Machine-learning estimates, not calculations

surrogate HSE06 run on silicon, Bi at a Si site next to a Co atom at an interstitial site finished: fixed-charge binding energy for Bi_Si(+1) + Co_i(0) → Bi_Si–Co_i(+1) = -0.03 eV
surrogate HSE06 run on 3C-SiC, complex of bismuth substituting for silicon and a Sc_C substitution (remark: shallow levels aren't counted) finished: +1/0 level relative to the VBM = 1.18 eV
surrogate HSE06 run on wurtzite GaN in P63mc, single Si atom replacing Ga and Fe at an interstitial site on neighbouring sites (remark: shallow levels aren't counted) finished: thermodynamic charge transition level (+2/+1) from the valence band = 2.13 eV
ML-predicted HSE06 run on zinc-blende AlAs, 1NN complex of one Fe atom in an interstitial position with an interstitial Mn atom finished: binding energy (positive if they attract) (Fe_i(0) + Mn_i(+1) → Fe_i–Mn_i(+1)) = 0.51 eV
ML-HSE06 run on crystalline InGaZnO4, with Ga and Zn ordered in rows, Sb substituting for In next to Sc in place of one In atom finished: binding energy for Sb_In(+2) + Sc_In(0) → Sb_In–Sc_In(+2) = 0.08 eV
ML-HSE06 run on GaAs in F-43m, interstitial hafnium diffusion, zinc-blende, charge +2 finished: long-range migration barrier = 1.82 eV
ML-HSE06 run on polar orthorhombic HfO2, P_Hf substitutional defect adjacent to a single O interstitial finished: binding energy of the pair in charge state +2 = 0.74 eV
estimated HSE06 run on zinc-blende GaSb in F-43m, C interstitial beside Si at a Sb site (remark: shallow levels aren't counted) finished: +1/-1 level relative to the VBM = 0.33 eV